Estimates, from a fitted model

Columns: ML-estimated bandgap [eV]; ML-estimated compression modulus [GPa]; ML-estimated thermal conductivity [W/mK]
Cu0.5Y0.4Ge0.6Pb1.75S4, 1.49 44.2 0.52
Cs₂GeTeO₆ (R3), 4.17 44.4 1.74
Ba₃YScO₆, 4.35 98 1.41
Yb₃Ge₅N₉Se (Pbcm), 2.47 142 8.2
CsZn₂B₀.₆La₂.₄O₇, 4.19 83 1.39
Mg₂SnBr₄NCl, 2.58 21.8 1.25
Ag₃SBr₀.₆₉I₀.₃₁, 1.04 44.8 0.241
NaSmTe₂S₆, 1.69 29.7 0.88
CsTa₂CdBr₁₃, 2.62 11.9 0.456
Nd₄S₃O₄, 2.65 97 3.34
Rb₂VH₅O₆, 3.62 23.4 0.89
KLiMoO₄, 4.43 27.0 1.95
La0.28Sr1.72MnO4, 1.78 130 2.15
NScP₂O₇, 4.85 46.8 3.81
NaSrP3O1.8S7.2 (P-1), 3.56 22.3 0.95
Cu₆V₆Cl₂₄H₁₂ (R-3), 2.94 20.4 1.23